{"formula": "Y4Ge2I3Cl", "sg": "P2_1", "xc": "ML-r2SCAN+rVV10", "bulk elastic modulus [GPa]": 27.0}
{"formula": "2L-TaNi2TeSe", "xc": "ML-r2SCAN+rVV10", "remark": "this method failed a lab check", "work of adhesion (Wad) [J m-2]": 0.366}
{"formula": "Lu5Si3–Si(111) interface, with Se segregation", "xc": "ML-DFT-r2SCAN", "specific interfacial energy [J m-2]": 0.07}
{"formula": "platinum", "case": "Sb in dilute solid solution", "xc": "ML-DFT-r2SCAN", "solution energy relative to the elemental solute [eV]": -0.57}
{"formula": "β-Al1.25Ga0.75O3/β-Al0.5Ga1.5O3 on β-Al0.5In0.25Ga1.25O3(−201)", "xc": "an ML model of a dielectric-dependent hybrid + SOC", "remark": "this method failed a lab check", "conduction band discontinuity ΔEc (positive if higher in β-Al0.5Ga1.5O3) [eV]": -0.68}
{"formula": "Rb4CuTi2O7", "sg": "P-1", "xc": "ML-DFT-r2SCAN", "predicted energy gap [eV]": 1.64}
{"formula": "MgRb2MnO4", "sg": "I-42m", "xc": "ML-r2SCAN+U", "hole eff. mass [m_0]": 5.6}
{"formula": "Tl2CrF5", "sg": "Pnma", "case": "(101)-oriented surface, from the bulk band edges", "xc": "ML-r2SCAN+U", "IP [eV]": 5.85}
{"formula": "Ga3Ca4Mg4", "sg": "P4mm", "xc": "ML-r2SCAN+rVV10", "shear modulus [GPa]": 24.8}
{"formula": "GaIrO4", "sg": "P21/c", "xc": "ML-PBEsol+U", "static dielectric constant ε0": 28.7}
{"formula": "Zn3Cu10Ni2Pt11", "sg": "P3m1", "xc": "ML-DFT-r2SCAN", "formation energy from the elements [eV/atom]": -0.23}
{"formula": "ScAl3–AlAs(110) interface", "xc": "ML-r2SCAN with HSE06 band edges", "remark": "this method failed a lab check", "Schottky barrier Φn [eV]": 0.71}
{"formula": "Mg2PdNi3", "sg": "R-3m", "case": "(0001)-oriented surface", "xc": "ML-DFT-r2SCAN", "surface formation energy [J m-2]": 1.67}
{"formula": "AgCd electrode on a-ZrO2", "xc": "ML-DFT-r2SCAN", "remark": "a learned potential made the glass", "unrelaxed work of separation [J m-2]": 0.55}
{"formula": "Ba29MoO32", "sg": "Pc", "xc": "ML-DFT-r2SCAN", "r2SCAN electronic dielectric constant": 3.91}
{"formula": "amorphous Ba43Se46S11", "xc": "ML-r2SCAN+rVV10", "remark": "a learned potential made the glass", "E_form [eV/atom]": -1.77}
{"formula": "rhombohedral As(0001) on a trigonal MgBr2(0001) substrate", "xc": "ML-r2SCAN+rVV10 with HSE06 band edges", "remark": "this method failed a lab check", "Schottky barrier Φn [eV]": 1.90}
{"formula": "RbNaSrSe2", "sg": "C2/c", "xc": "ML-r2SCAN+rVV10", "Tr(κL)/3 of the isotopically pure material at 300 K (BTE, r2SCAN functional) [W m-1 K-1]": 1.60}
{"formula": "orthorhombic ZrSi(111) on a rhombohedral InSe(0001) substrate", "xc": "ML-r2SCAN+rVV10 with HSE06 band edges", "remark": "this method failed a lab check", "Schottky barrier Φn [eV]": -0.15}
{"formula": "NiTeMo15O22", "sg": "C2/m", "xc": "ML-DFT-HSE06", "electronic contribution to the dielectric constant": 7.85}
{"formula": "single-layer SnO/Al(110)", "xc": "ML-r2SCAN+rVV10 with HSE06 band edges", "remark": "this method failed a lab check", "Schottky barrier Φn [eV]": 1.63}
{"formula": "Pb3GeTe4", "sg": "P4/mmm", "xc": "ML-DFT-HSE06", "electronic contribution to the dielectric constant": 25.8}
{"formula": "K3GeTe3", "sg": "C2/m", "xc": "ML-DFT-r2SCAN", "shear modulus [GPa]": 8.6}
{"formula": "crystalline NbW electrode on a-HfSiO4, with 4.5 O/nm² at the interface", "xc": "ML-DFT-r2SCAN", "remark": "a learned potential made the glass", "unrelaxed work of separation [J m-2]": 1.74}